Estimates for ideal, clean interfaces

film of orthorhombic CuTe(001) on hexagonal Sr(10-11) by surrogate r²SCAN+rVV10 => interfacial work of separation 1.6 J/m^2
R-3m RbDyO2(10-14) on R-3m RbTmO2(10-14) by surrogate r²SCAN+rVV10 => interfacial work of separation 1.5 J/m^2
film of tetragonal SrGa4(101) on orthorhombic PdS2(001) by surrogate r²SCAN+rVV10 (remark: this method failed a lab check: work of separation) => interfacial work of separation 0.9 J/m^2
film of TaN(10-10) (P-6m2) on tetragonal HgCdTe2(001) [zincblende (100)] by surrogate r²SCAN+rVV10 (remark: this method failed a lab check: work of separation) => interfacial work of separation 0.4 J/m^2
Fm-3m Co2MnGe(110) on P6/mmm YbSi2(10-11) by surrogate r²SCAN+rVV10 => interfacial work of separation 3 J/m^2
film of tetragonal MoSi2(001) on cubic ZnS(110) by surrogate r²SCAN+rVV10 (remark: this method failed a lab check: work of separation) => interfacial work of separation 1.1 J/m^2
Fm-3m Pb(110) on Fd-3m ScNi2(110) by surrogate r²SCAN+rVV10 => interfacial work of separation 2.3 J/m^2
film of face-centered cubic Ag(111) on tetragonal Ca2ZnN2(001) by surrogate r²SCAN+rVV10 (remark: this method failed a lab check: work of separation) => interfacial work of separation 0.9 J/m^2
rutile-structured SnO2(110)–V(110) interface by surrogate r²SCAN+rVV10 (remark: this method failed a lab check: a work of adhesion's change between two substrates) => interfacial work of separation 4.6 J/m^2
film of B2 NdCd(110) on hexagonal TlInS2(10-12) by surrogate r²SCAN+rVV10 (remark: this method failed a lab check: work of separation) => interfacial work of separation 1.8 J/m^2
film of hexagonal Hf3Al3C5(0001) on cuprite Cu2O(111) by surrogate r²SCAN+rVV10 (remark: this method failed a lab check: work of separation) => interfacial work of separation 2.5 J/m^2
Sb(0001) on RhSi(001) (FeSi structure) by surrogate r²SCAN+rVV10 (remark: this method has passed no lab check, and failed one on pairs that react) => interfacial work of separation 1.2 J/m^2
film of tetragonal GeO2(100) on trigonal MgBr2(0001) by surrogate r²SCAN+rVV10 => interfacial work of separation 0.2 J/m^2
I4/mmm Pt2Si(101) on Pnma Co2Si(001) by surrogate r²SCAN+rVV10 => interfacial work of separation 3.5 J/m^2
film of rhombohedral MoB2(10-14) on cubic LaB6(111) by surrogate r²SCAN+rVV10 => interfacial work of separation 2.3 J/m^2
film of hexagonal close-packed Lu(10-11) on bct In(001) by surrogate r²SCAN+rVV10 => interfacial work of separation 2.4 J/m^2